Values estimated by a neural network for materials that may not exist:

crystalline ScTaC2/a-HfO2 stack, with 7 O/nm² at the interface | ML-r²SCAN (remark: a learned potential made the glass) | W_sep (unrelaxed): 2.90 J m-2
Sm2Cu2Cd in P4/mbm, #127 | ML-r2SCAN+rVV10, quasi-harmonic to first order | r2SCAN-calculated average linear thermal expansivity at T = 300 K: 14.0 10⁻⁶/K
U3Co11Zn2 in Imm2, #44 | ML-r²SCAN | predicted bandgap: 0.00 eV
(Lu,Ta)Ox-inserted amorphous SiO2/HfO2 (inserted cations: 50% Lu, 50% Ta) | ML-r²SCAN (remark: a learned potential made the glass; this method failed a lab check; the HfO2 is largely crystalline) | shift in threshold voltage: -0.075 V
LuCuS2 in C2/m | ML-r²SCAN | ε∞ (r2SCAN): 7.33
CsMn5AuP2 in P3m1, #156 | ML-r²SCAN | bulk modulus B: 37.4 GPa
PbTi0.75Hf0.25O3/PbTiO3 interface, pseudomorphic on Ba0.5Sr0.5TiO3(001) | an ML model of a dielectric-dependent hybrid + SOC (remark: this method failed a lab check) | valence band offset (PbHf0.25Ti0.75O3 relative to PbTiO3): -0.12 eV
ScZr2N3 in I4/mmm, #139 | ML-r²SCAN | electrical resistivity at 300 K: 15.8 μΩ·cm
(100) Y3AgZn2 surface in P4/mmm, #123 | ML-r²SCAN | E_vac − EF: 3.67 eV
a-Si0.57Al0.33Sn0.1O1.835 | ML-r²SCAN (remark: a learned potential made the glass) | ε(0): 5.68
film of orthorhombic SiSe2(010) on rhombohedral La2GeI2(0001) | ML-r2SCAN+rVV10 (remark: this method failed a lab check) | work of separation W_sep: 0.15 J m-2
IrSi on Ga2AsSb(001) | ML-r²SCAN | γ_int: 1.15 J m-2
film of fluorite CaF2(110) on cubic MgS(100) | ML-r2SCAN+rVV10 (remark: this method failed a lab check) | work of separation W_sep: 0.69 J m-2
Li2BeGeS4 in I-4 | ML-r2SCAN+rVV10 | hole mass: 0.93 m_0
interface between CuPd(110) and CdF2(110) (fluorite structure) | ML-r2SCAN+rVV10 (remark: this method failed a lab check) | work of separation W_sep: 1.11 J m-2
(107) Y5Ti2Al3Os10 surface in I4/mmm, #139 | ML-r²SCAN | surface energy per unit area: 2.05 J m-2
germanium (Ge) in Fd-3m, #227, substitutional arsenic | ML-HSE06 (remark: further charges may be stable) | (1−/0) CTL above the VBM: 1.00 eV
amorphous Si82P11Al7 oxide | ML-r²SCAN (remark: a learned potential made the glass) | ε(0): 3.96
Sr2Sb2Te4S in P-3m1, #164 | ML-r2SCAN+rVV10 | elastic shear modulus: 20.3 GPa
a-Si0.43In0.22La0.18Zn0.17O1.63 | ML-r2SCAN+rVV10 (remark: a learned potential made the glass) | energy of formation from the elements: -2.71 eV/atom
Sr2CoSn3Ga4 in P-4m2, #115 | ML-r²SCAN | bulk modulus B: 54 GPa
amorphous Ti49Si30Sr21 oxide | ML-r²SCAN (remark: a learned potential made the glass) | form. energy: -3.09 eV/atom
a-B0.56Ti0.31Al0.13O1.655 | ML-r²SCAN (remark: a learned potential made the glass) | ε(0): 8.5
amorphous Zn42As17Se41 | ML-r2SCAN+rVV10 (remark: a learned potential made the glass) | energy of formation from the elements: -0.51 eV/atom
NiLa2O4 in P42/mbc, #135, neutral oxygen vacancy, O-rich conditions | ML-r²SCAN | E_form: 5.06 eV
cubic TaN(100) on rhombohedral GaF3(0001) | ML-r2SCAN+rVV10 with HSE06 band edges (remark: this method failed a lab check) | electron Schottky barrier: 1.05 eV
K3AlAs2 in C2/c, #15, osmium replacing arsenic | ML-HSE06 (remark: further charges may be stable) | (1−/0) CTL above the VBM: 0.91 eV
In2SbS in P4/mmm, #123 | ML-PBEsol | electrical resistivity at 300 K: 19.4 μΩ·cm
Cu4HgSn in F-43m | ML-r²SCAN | ωp: 5.61 eV
a-La0.52Si0.31Ti0.17O1.74 | ML-r²SCAN (remark: a learned potential made the glass) | form. energy: -3.42 eV/atom
(001) Ga2Ti2O7 surface in P21/c, #14, from the bulk band edges | ML-r²SCAN | ionization potential: 8.53 eV
Zr2RuC2 in I4/mmm | ML-r²SCAN | ωp: 4.24 eV